| crystal | space group | case | method | remark | result |
|---|---|---|---|---|---|
| Th2NAs | Fd-3m | (100) surface | ML-r²SCAN+rVV10 | - | work function 2.67 eV |
| ZrZn2 | P63/mmc | (10-10) surface | ML-RPBE | - | nitrogen adsorption energy calculated with the RPBE functional -2.12 eV |
| cobalt gallium boride Co15GaB16 | Cm, monoclinic | (010) surface plane | ML-r2SCAN | - | surface energy 2.20 J m⁻² |
| intermetallic Hf4Ga4PdAu7 | I41/amd, tetragonal | - | ML-PBEsol+SOC | - | electron-phonon resistivity at 300 K 51 uOhm cm |
| V4Sc3TlO16 | P2 | - | ML-r2SCAN | - | elastic shear modulus 51 GPa |
| In2Ag2C3Se | C2, monoclinic | - | ML-r²SCAN+rVV10 | without LO-TO splitting | top zone-centre optical mode 1532 1/cm |
| rubidium telluride Rb2Te3 | Cmc21, orthorhombic | - | ML-r²SCAN and r²SCAN+rVV10 | - | static ε_r 11.3 |
| Ga0.7Si0.3O1.65/ML tungsten disulfide gate stack | - | - | ML-r²SCAN with hybrid band edges | a learned potential made the glass; this method failed a lab check | conduction band offset (Ga0.7Si0.3O1.65 relative to WS2) 0.30 eV |
| calcium vanadium boride CaV11B24 | P-42m, tetragonal | (110) surface plane | ML-r2SCAN | - | surface energy 2.74 J m⁻² |
| CrTi2ZrSbS2 | C2/m, monoclinic | neutral V_Cr center, chromium chemical potential at its upper limit | ML-r2SCAN | - | energy of formation 0.38 eV |
| P42/mnm GeO2(110) on Fm-3m Na2O(110) | - | - | ML-r²SCAN+rVV10 with HSE06 band edges | - | valence band offset (GeO2 relative to Na2O) -1.66 eV |
| GaZn7TiScZr2 | P-6m2, hexagonal | (10-12) surface plane | ML-r2SCAN | - | work function 3.97 eV |
| YRhB2O6 | R-3, rhombohedral | - | ML-r²SCANh | without LO-TO splitting | top zone-centre optical mode 1282 1/cm |
| In2C3O9 | R32, rhombohedral | - | ML-r2SCAN | without LO-TO splitting | top zone-centre optical mode 1568 1/cm |
| strontium nitrate (Sr(NO3)2) | Pa-3, cubic | Li_Sr center | ML-r²SCAN with HSE06 band edges | further charges may be stable | E(0/-) - E_VBM 2.16 eV |
| rubidium thallium indium selenide Rb2TlInSe4 | I-42m, tetragonal | (110) surface plane, from the bulk band edges | ML-r²SCAN+rVV10 | - | IP 3.62 eV |
| TaGa6Cu12Si2Bi3 | P-4m2 | Bi and Cu on each other's sites, charge: 0 | ML-r2SCAN | - | antisite pair formation energy (nearby sites) 1.71 eV |
| intermetallic NiPt3 | Pmmn, orthorhombic | (102) surface plane | ML-r2SCAN | - | work function 5.31 eV |
| LaSb5O12 | R-3m, rhombohedral | Cl_O center, in the growth limit that most favours this defect | ML-r²SCAN with HSE06 band edges | further charges may be stable | formation energy with the Fermi level at midgap 1.61 eV |
| amorphous Si32Ge18Se35Te15 | - | - | ML-r²SCAN+rVV10 | a learned potential made the glass | density ρ 3.97 g/cm^3 |
| In0.6875Al0.3125As0.375Sb0.625/In0.25Al0.75As0.4375Sb0.5625 heterojunction, (001) orientation, at the in-plane lattice constant of Al0.6875Ga0.3125Sb | - | - | ML-HSE06+SOC | this method failed a lab check | valence band offset (In0.6875Al0.3125As0.375Sb0.625 relative to In0.25Al0.75As0.4375Sb0.5625) 0.25 eV |
| calcium strontium antimonide CaSr2Sb2 | P-3m1, trigonal | - | ML-HSE06 | - | ε_∞ 7.64 |
| cobalt aluminum vanadium oxide CoAl2VO6 | R3, rhombohedral | - | ML-r2SCAN | - | bulk modulus B 233 GPa |
| ML arsenene/gold(110) | - | - | ML-r²SCAN+rVV10 with HSE06 band edges | this method failed a lab check | φ_Bn 0.65 eV |
| amorphous Si42Al40P18 oxide | - | - | ML-r²SCAN with HSE06's shift | a learned potential made the glass; this method failed a lab check | predicted Tauc gap energy E_T 6.82 eV |
| PbHfO3/NaTa0.5Sb0.5O3 on PbTiO3(001) | - | - | an ML model of a dielectric-dependent hybrid+SOC | this method failed a lab check | valence band offset (PbHfO3 relative to NaTa0.5Sb0.5O3) 1.38 eV |
| glassy In2O3-SnO2 (molar ratio 35.1:64.9) | - | - | ML-r²SCAN+rVV10 | a learned potential made the glass | modulus of elasticity in tension 118 GPa |
| Pb2HfSiO6 | P21/c | - | ML-r2SCAN | - | bulk modulus B 162 GPa |
| InLi3P2O8 | P4332, cubic | neutral V_O center, oxygen chemical potential at its upper limit | ML-r2SCAN | - | energy of formation 4.86 eV |
| Cd2CuBS4 | I-4, tetragonal | (100) surface plane, from the bulk band edges | ML-HSE06 | - | IP 6.06 eV |
| bismuth oxyiodate (BiO(IO3)) | Pca21, orthorhombic | (010) surface plane | ML-r²SCAN+rVV10 | - | IP 6.39 eV |
| amorphous As17Ge20Te29Se34 | - | - | an ML model of a learned potential | - | density ρ 4.66 g/cm^3 |